# ML estimates for real and hypothetical materials (not simulated directly)

Crystal	Symmetry	System	Method	Remark	Result
In2BeTe4	I-42m, No. 121	-	ML-r²SCAN+rVV10	-	bulk modulus 33.2 GPa
Na2NiTeO6	R-3	-	ML-r²SCAN+rVV10	-	effective hole mass 5.0 m₀
amorphous N86Si10Al4 oxynitride with 48% N	-	-	ML-r²SCAN+rVV10	a learned potential made the glass	E 41.3 GPa
Cu5ZnSe2	I4/mmm	(001) surface	ML-RPBE	-	DFT-RPBE adsorption energy E_ads of H 0.71 eV
amorphous Si76Al20Sc4 oxynitride with 26% N	-	-	ML-r2SCAN	a learned potential made the glass	formation energy per atom (ΔE_f) -2.41 eV per atom
In3TlAc4Te2As6	I4_1/amd, No. 141	-	ML-HSE06	-	predicted band gap 0.68 eV
amorphous As38Se39S23	-	-	ML-r²SCAN with HSE06's shift	a learned potential made the glass; this method failed a lab check	predicted E_Tauc 1.70 eV
Mg3Si on HfO2	-	-	ML-r2SCAN	a learned potential made the glass; this method failed a lab check	effective workfunction Φ_eff 3.24 eV
amorphous PTeSe (atomic ratio P:Te:Se = 15:15:70)	-	-	ML-r2SCAN	a learned potential made the glass	static dielectric constant 14.0
Zn0.625Cd0.375S0.625Se0.3125Te0.0625/In0.125Al0.875P on GaP(001)	-	-	ML-HSE06 + spin-orbit coupling	this method failed a lab check	conduction-band offset (In0.125Al0.875P minus Zn0.625Cd0.375S0.625Se0.3125Te0.0625) 0.03 eV
In0.1875Al0.125Ga0.6875As0.8125P0.1875/In0.125Ga0.875As0.4375P0.5625 heterojunction, strained to GaAs (001)	-	-	ML-HSE06 + spin-orbit coupling	this method failed a lab check	valence-band offset (In0.1875Al0.125Ga0.6875As0.8125P0.1875 minus In0.125Ga0.875As0.4375P0.5625) 0.10 eV
BaGe7Te8	R3m	interstitial Ge	ML-HSE06	further charges may be stable	trap level E_t − E_v (-1/0) 0.52 eV
GeRh	Cmcm, No. 63	-	ML-PBEsol	-	intrinsic resistivity at 300 K 26.1 micro-ohm cm
I4/mmm Na2HgO2(001)/Fd-3m Si(110) interface, fit 2	-	-	ML-r²SCAN+rVV10 with HSE06 band edges	-	valence-band offset (Na2HgO2 minus Si) -0.15 eV
SrGe/Ga2AsP(110) metal-semiconductor junction	-	-	ML-r2SCAN	-	interfacial energy -0.12 J/m²
Ti-terminated Ti2GaC(0001) covered by Ru(0001)	-	-	ML-r²SCAN+rVV10	this method failed a lab check	ideal work of separation (W_sep) 5.82 J/m²
TaTiMgNaO6	R3, No. 146	-	ML-PBEsol	-	bulk modulus 144 GPa
amorphous Si–Sn–O (23 at.% Si, 10.3 at.% Sn and 66.7 at.% O)	-	-	ML-r2SCAN	a learned potential made the glass	static dielectric constant 5.98
amorphous Bi56Zr44 oxide	-	-	ML-r²SCAN+rVV10	a learned potential made the glass	E 71 GPa
RhY6S5	C2/m, No. 12	-	ML-HSE06	-	predicted band gap 0.00 eV
LaGaO3(120) covered by Re(0001)	-	-	ML-r²SCAN+rVV10 with HSE06 band edges	-	electron Schottky barrier 2.26 eV
I-42m Cu2ZnSiTe4(110) on Pbcn CaNb2O6(110)	-	-	ML-r²SCAN+rVV10	this method failed a lab check	separation work 0.59 J/m²
Sc2TaCo3	P63/mmc	-	ML-r2SCAN	-	plasma frequency 2.74 eV
Ga4LaLiS8	Fddd, No. 70	substitutional Zr on the La site	ML-r²SCAN with HSE06 band edges	further charges may be stable	trap level E_t − E_v (0/+1) 2.00 eV
InRb2NS(110)	Pbcm, No. 57	-	ML-r²SCAN+rVV10	-	ionization energy 2.40 eV
TaThYCaO4	I4/m, No. 87	-	ML-r2SCAN	-	shear modulus 74 GPa
silver tetrafluoroaurate	Im-3, No. 204	-	ML-r²SCAN+rVV10	-	electron effective mass 3.1 m₀
Cu2ZnBa6	C2/m, No. 12	-	ML-r²SCAN+rVV10	-	formation energy per atom -0.01 eV per atom
Rh9CrV2	P4/mmm, No. 123	-	ML-r2SCAN	-	shear modulus 154 GPa
Al4KO2N3	P-4m2, No. 115	-	ML-r2SCAN	-	electron effective mass 0.46 m₀
V4CoLiO8(110)	F-43m, No. 216	-	ML-r2SCAN	-	work function 4.03 eV
ThAuCsSe3	P-1, No. 2	at 300 K	ML-r²SCAN+rVV10	-	κ_L (isotopically pure) 0.90 W m-1 K-1